Formula; Symmetry; Functional; Formation energy with spin-orbit coupling [eV/atom]
tetragonal Ag4GaSi5; P4/mmm, no. 123; ML-DFT (r2SCAN); 0.16
orthorhombic BeInScZn; Pmm2, no. 25; ML-DFT (r2SCAN); -0.25